Machine-learning estimates, not calculations

When cubic LaMg(110) deposited on hexagonal TiSe(10-10) is calculated with surrogate r²SCAN+rVV10, the work of separation (WoS) is 1.6 J/m2.
We ran surrogate r²SCAN+rVV10 on tetragonal YPO<sub>4</sub>(110) deposited on rhombohedral Ba<sub>3</sub>As<sub>2</sub>O<sub>8</sub>(0001) and found that its work of separation (WoS) is 0.7 J/m2.
We ran surrogate r²SCAN+rVV10 on cubic LaZn(110) deposited on xenotime TbPO<sub>4</sub>(110) (remark: this method failed a lab check: work of separation) and found that its work of separation (WoS) is 1.3 J/m2.
We ran surrogate r²SCAN+rVV10 on orthorhombic Pd<sub>2</sub>B(101) deposited on orthorhombic AlInN<sub>2</sub>(100) [wurtzite (11-20)] (remark: this method failed a lab check: work of separation) and found that its work of separation (WoS) is 2.1 J/m2.
When cubic LaMg<sub>2</sub>(110) deposited on orthorhombic BaAg<sub>2</sub>(112) is calculated with surrogate r²SCAN+rVV10, the work of separation (WoS) is 1.5 J/m2.
When monoclinic In<sub>6</sub>S<sub>7</sub>(100) deposited on cubic SiGe(110) is calculated with surrogate r²SCAN+rVV10, the work of separation (WoS) is 1.6 J/m2.
We ran surrogate r²SCAN+rVV10 on tetragonal Na<sub>2</sub>HgO<sub>2</sub>(001) deposited on cubic antiperovskite Ca<sub>3</sub>PN(100) and found that its work of separation (WoS) is 0.6 J/m2.
We ran surrogate r²SCAN+rVV10 on hexagonal Cr<sub>2</sub>AlC(0001) deposited on hexagonal Ru(10-10) and found that its work of separation (WoS) is 5.8 J/m2.
When tetragonal Bi<sub>2</sub>O<sub>2</sub>Se(112) deposited on orthorhombic CaBr<sub>2</sub>(100) is calculated with surrogate r²SCAN+rVV10, the work of separation (WoS) is 0.2 J/m2.
We ran surrogate r²SCAN+rVV10 on orthorhombic YSi(010) deposited on D03 Fe<sub>3</sub>Al(110) and found that its work of separation (WoS) is 2.6 J/m2.
We ran surrogate r²SCAN+rVV10 on cubic Ir(111) deposited on rhombohedral KErTe<sub>2</sub>(10-14) (remark: this method failed a lab check: work of separation) and found that its work of separation (WoS) is 1.6 J/m2.
We ran surrogate r²SCAN+rVV10 on Fe(110) on C-terminated W<sub>2</sub>C(110) (remark: this method has passed no lab check, and failed one on pairs that react) and found that its interfacial cleavage energy is 3.7 J/m2.
We ran surrogate r²SCAN+rVV10 on cubic LuPd(100) deposited on tetragonal Ba<sub>2</sub>ZnN<sub>2</sub>(101) (remark: this method failed a lab check: work of separation) and found that its work of separation (WoS) is 0.9 J/m2.
We ran surrogate r²SCAN+rVV10 on C40 TaGe<sub>2</sub>(0001) deposited on α-Ga(111) and found that its work of separation (WoS) is 2.1 J/m2.
When β′-NbRu(110) deposited on cubic TiN(100) is calculated with surrogate r²SCAN+rVV10, the work of separation (WoS) is 3 J/m2.
When I4/m Ta4N5(001) on I4/mmm Na4OI2(001) is calculated with surrogate r²SCAN+rVV10 (remark: this method failed a lab check: work of separation), the work of separation (WoS) is 0.5 J/m2.
We ran surrogate r²SCAN+rVV10 on P4/nmm LaOF(101) on Pbam Pb3O4(110) and found that its work of separation (WoS) is 0.5 J/m2.
We ran surrogate r²SCAN+rVV10 on cubic SrPd<sub>2</sub>(111) deposited on tetragonal Hf<sub>3</sub>Ge<sub>2</sub>(110) and found that its work of separation (WoS) is 2.9 J/m2.
When CuZn(110) on N-terminated ε-TaN-structured TaN(11−21) is calculated with surrogate r²SCAN+rVV10 (remark: this method has passed no lab check, and failed one on pairs that react), the interfacial cleavage energy is 2.1 J/m2.
We ran surrogate r²SCAN+rVV10 on Fm-3m Th(111) on R-3 MgPSe3(0001) (remark: this method failed a lab check: work of separation) and found that its work of separation (WoS) is 2.2 J/m2.
We ran surrogate r²SCAN+rVV10 on Na(110) on KMgF<sub>3</sub>(110) (remark: this method failed a lab check: a work of adhesion's change between two substrates) and found that its interfacial cleavage energy is 0.4 J/m2.
We ran surrogate r²SCAN+rVV10 on rhombohedral RbNdS<sub>2</sub>(0001) deposited on orthorhombic Y<sub>3</sub>TaO<sub>7</sub>(110) and found that its work of separation (WoS) is 0.3 J/m2.
When Pm-3m CoGa(111) on P-31m Ta2N(0001) is calculated with surrogate r²SCAN+rVV10, the work of separation (WoS) is 5.3 J/m2.
When orthorhombic Mo<sub>2</sub>C(101) deposited on hexagonal PdTe(0001) is calculated with surrogate r²SCAN+rVV10, the work of separation (WoS) is 3.1 J/m2.